Machine-learning estimates, not calculations

{"compound": "monoclinic HfO2", "system": "complex of a single I atom replacing O and Nb on the Hf sublattice at nearest-neighbour separation", "method": "surrogate HSE06", "binding energy (positive if they attract) (I_O(+1) + Nb_Hf(+1) → I_O–Nb_Hf(+2)) [eV]": 0.07}
{"compound": "SiC", "space_group": "P63mc", "system": "interstitial Ba atoms, q = +2, 4H", "method": "ML-predicted HSE06", "long-range migration barrier [eV]": 2.37}